Machine-learning estimates, not calculations

ML-predicted HSE06 gives Hf on Al's site next to Lu on Al's site in wurtzite AlN in P63mc a neutral-state association energy of 0.43 eV.

ML-predicted HSE06 gives Re on the Ga sublattice adjacent to interstitial O in wurtzite GaN an energy lowering upon pairing, Re_Ga(+1) + O_i(-2) → Re_Ga–O_i(-1) of 1.7 eV.

ML-HSE06 gives the Re_Ga-S_O pair in beta-Ga2O3 in C2/m a binding energy for Re_Ga(+2) + S_O(0) → Re_Ga–S_O(+2) of -0.17 eV.

ML-HSE06 predicts that a pair made of the vanadium interstitial and lutetium replacing hafnium in monoclinic HfO2 has a pairing energy for (Lu_Hf-vanadium_i)¹⁺ formed from Lu_Hf¹⁻ + vanadium_i²⁺ (energy cost of separating the pair) of 0.69 eV.

ML-HSE06 gives the 1NN complex of the Sn-on-Si substitution with one P atom in place of a host Si atom in β-Si3N4 a binding energy (positive if they attract) (P_Si(+1) + Sn_Si(0) → P_Si–Sn_Si(+1)) of 0.14 eV.

ML-HSE06 gives the Ge_In-Zn_In complex in zinc-blende InP a binding energy (positive if they attract) (Fermi level at the valence band's top) of 0.28 eV.

surrogate hybrid DFT (HSE06) predicts that a S substitutional on O adjacent to a vanadium interstitial defect in low quartz (silica) has an E<sub>b</sub> (> 0 is attractive) for (S<sub>O</sub>–vanadium<sub>i</sub>) (q = +2) formed from S<sub>O</sub> (q = 0) + vanadium<sub>i</sub> (q = +2) of 0.31 eV.

estimated HSE06 predicts that a N atom occupying a Ge site paired with a F interstitial in germanium has a fixed-charge binding energy for N_Ge(-1) + F_i(-1) → N_Ge–F_i(-2) of 0.31 eV.